These calculated values have been blurred a little, so none is exact.

Property: E(solute at interface) − E(solute in bulk In$_{0.5}$Al$_{0.5}$As); system: F_i at the In$_{0.5}$Al$_{0.5}$As/In$_{0.5}$Ga$_{0.5}$As(001) heterointerface (1.44×10¹⁴ per cm²); approximate r2SCAN value: -0.04 eV.
For C substituting for As or P at the In$_{0.5}$Ga$_{0.5}$P/GaAs(001) interface (0.78×10¹⁴ per cm²), the approximate r2SCAN E(solute at interface) − E(solute in bulk In$_{0.5}$Ga$_{0.5}$P) is -0.24 eV.
For the E(solute at interface) − E(solute in bulk GaAs) of Be in place of Ga or In at the interface of In0.25Ga0.75As on GaAs(001) (0.78×10¹⁴ per cm²), approximate r2SCAN yields -0.1 eV.
For H_i at the AlAs/GaAs(001) heterointerface (1.56×10¹⁴ per cm²) (remark: a nearly equal site gives another shift), approximate HSE06 gives the E(solute at interface) − E(solute in bulk AlAs) as about 0.00 eV.
The predicted E(solute at interface) − E(solute in bulk GaAs) for Fe in place of Al or Ga at the interface of AlAs on GaAs(001) (1.56×10¹⁴ per cm²), using approximate r2SCAN, is about 0.05 eV.
Based on approximate HSE06, the E(solute at interface) − E(solute in bulk Si$_{0.5}$Ge$_{0.5}$) for substitutional B on Ge or Si sites at the Si$_{0.5}$Ge$_{0.5}$/Si(111) interface (1.95×10¹⁴ per cm²) (remark: the alloy is an ordered stand-in) is estimated at 0.0 eV.
For the E(solute at interface) − E(solute in bulk Si$_{0.75}$Ge$_{0.25}$) of substitutional B on Ge or Si sites at the Si$_{0.75}$Ge$_{0.25}$/Si(001) interface (1.69×10¹⁴ per cm²) (remark: the alloy is an ordered stand-in), approximate r2SCAN yields -0.06 eV.
At the approximate r2SCAN level, the E(solute at interface) − E(solute in bulk Si$_{0.5}$Ge$_{0.5}$) for Cl as an interstitial at the interface of Si0.5Ge0.5 on Si(110) (1.19×10¹⁴ per cm²) (remark: the alloy is an ordered stand-in) is about 0.02 eV.
The table lists the approximate HSE06 E(solute at interface) − E(solute in bulk AlN) for Sb in place of N at the interface of AlN on GaN(0001) (2.85×10¹⁴ per cm²) as -1.87 eV.
Q: What is the approximate HSE06 E(solute at interface) − E(solute in bulk In$_{0.5}$Al$_{0.5}$As) for Mg in place of Al, Ga or In at the interface of In0.5Al0.5As on In0.5Ga0.5As(001) (1.44×10¹⁴ per cm²)? A: about -0.1 eV.
Entry for S substituting for As or P at the In$_{0.5}$Al$_{0.5}$As/InP(001) interface (1.43×10¹⁴ per cm²): approximate HSE06 E(solute at interface) − E(solute in bulk InP) = about 0.01 eV.
Note on Mg substituting for Al or Ga at the AlAs/GaAs(001) interface (1.56×10¹⁴ per cm²): E(solute at interface) − E(solute in bulk AlAs) with approximate r2SCAN is -0.07 eV.
The table lists the approximate r2SCAN E(solute at interface) − E(solute in bulk Si$_{0.75}$Ge$_{0.25}$) for substitutional Te on Ge or Si sites at the Si$_{0.75}$Ge$_{0.25}$/Si(110) interface (1.19×10¹⁴ per cm²) (remark: the alloy is an ordered stand-in) as 0.03 eV.
